Calculated results with some random noise added

approximate r²SCAN gives Al interstitial migration in bulk 2H-tungsten disulfide (q = +1) (remark: r2SCAN's barrier changed by -0.12 eV from the smaller supercell to the larger, so it may not be converged in the cell's size) a migration barrier (within the (0 0 1) plane) of 1.36 eV.

approximate r²SCAN predicts that Zr migration by the interstitial mechanism in GaP [F-43m] (zinc-blende, charge +1, unpaired electrons: 3) (remark: If the spin changes on the way, to 1 unpaired electrons, the barrier in r2SCAN could be as low as 1.49 eV; If the spin changes on the way, to 1 unpaired electrons, the barrier in HSE06 could be as low as 1.59 eV) has a migration barrier (in all three dimensions) of 1.94 eV.

approximate HSE predicts that Sb migration by the interstitial mechanism in SnO [P4/nmm] (tetragonal, charge +1) has a migration barrier (within the (0 0 1) plane) of 0.24 eV.

approximate r²SCAN gives Li interstitial migration in gallium antimonide (GaSb) (q = +1) a migration barrier (in all three dimensions) of 0.79 eV.

approximate r²SCAN gives Br interstitial migration in ordered ferroelectric Hf0.5Zr0.5O2 (q = -1) (remark: In r2SCAN a form with the displaced host atom further from the guest, or the host further rearranged, lies up to 0.6 eV below the lowest compact form) a migration barrier (along [1 0 0]) of 0.7 eV.

approximate r²SCAN predicts that Ag interstitial migration in β-gallium oxide (q = +1) has a migration barrier (along [0 1 0]) of 0.45 eV.

approximate r²SCAN gives Zn migration by the interstitial mechanism in Cu2O [Pn-3m] (cuprite, charge 0) a migration barrier (in all three dimensions) of 0.74 eV.

approximate r²SCAN gives Cr interstitial migration in β-silicon nitride (q = +1, unpaired electrons: 5) a migration barrier (along [0 0 1]) of 0.28 eV.

approximate HSE gives K interstitial migration in zircon-type hafnium silicate (q = +1) a migration barrier (along [0 0 1]) of 0.09 eV.

approximate HSE gives Ag interstitial migration in tetragonal strontium titanate (q = +1) a migration barrier (in all three dimensions) of 1.23 eV.

approximate r²SCAN gives Cu migration by the interstitial mechanism in InP [F-43m] (zinc-blende, charge +1) a migration barrier (in all three dimensions) of 0.67 eV.

approximate HSE predicts that vacancy-assisted diffusion of substitutional C on O sites in α-quartz silica (q = -2) (remark: The r2SCAN search in the smaller supercell gave a path whose top lies 0.4 eV above this path's highest saddle in that same cell; In r2SCAN a form with the empty site further from the guest, or the host further rearranged, lies up to 0.8 eV below the lowest compact form; The r2SCAN search in 72 sites also met a path whose top is at only about 4.2 eV; The lowest form's or the saddle's largest moves, in the smaller cell and then in HSE06, add up to over 0.8 Å, so HSE06's value is less sure) has a migration barrier (along [0 0 1]) of 4.43 eV.

approximate r²SCAN gives Li interstitial migration in orthorhombic yttrium fluoride (q = +1) a migration barrier (along [0 1 0]) of 1.2 eV.